Machine-learning estimates, not calculations

crystal  method  work of separation W_sep [J m⁻²]
cubic YH2(111)/pyrochlore Bi2Ir2O7(111) interface  ML-predicted r2SCAN+rVV10  3.71
t-HfO2(101)/CaFe2O4-type SrY2O4(001) interface  ML-predicted r2SCAN+rVV10  1.82